A fitted model's guesses for known or invented materials

* Nb2Se(001) (C2/m) on a MgAl2Se4(0001) (R-3m) substrate: ML-r2SCAN+rVV10 with HSE06 band edges (remark: this method failed a lab check) Ec − EF at the interface 0.16 eV